Properties predicted by machine learning for materials that may not exist

Within ML-r²SCAN, Br₆O₁₈Rb₂Zr in C2/c is found to have a Debye temperature from the mean phonon frequency of 660 K.
AlFe₂HfO₈Pb₂ in I4₁22 was studied in ML-r²SCAN+U, where its Debye temperature from the mean phonon frequency equals 602 K.
Within ML-r²SCAN, Cl₃NbO₇PdV₂ in Pmna is found to have a Debye temperature from the mean phonon frequency of 660 K.
Within ML-r²SCAN, AuCa₂LiN₂ in P4₂/mnm is found to have a Debye temperature from the mean phonon frequency of 555 K.
PSe₃Zr₅ in R3m was studied in ML-r²SCAN, where its Debye temperature from the mean phonon frequency equals 342 K.
Within ML-r²SCAN+rVV10, Ge₄S₅ in I4/m is found to have a Debye temperature from the mean phonon frequency of 307 K.
Within ML-r²SCAN, Sr3Sc2Ge3O12 in Ia-3d is found to have a Debye temperature from the mean phonon frequency of 697 K.
BaO₁₀P₂V₂ in Fdd2 was studied in ML-r²SCAN+U, where its Debye temperature from the mean phonon frequency equals 905 K.
Within ML-r²SCAN+U, Fe₃In₂Nb₅O₂₀ in R-3m is found to have a Debye temperature from the mean phonon frequency of 697 K.
Within ML-r²SCAN+rVV10, Li₃SSe₃Ta in R3m is found to have a Debye temperature from the mean phonon frequency of 397 K.
Within ML-r²SCAN+U+rVV10, Cl₂Mn in P-3m1 is found to have a Debye temperature from the mean phonon frequency of 320 K.
CuPdS₂ in P6₃/mmc was studied in ML-r²SCAN, where its Debye temperature from the mean phonon frequency equals 400 K.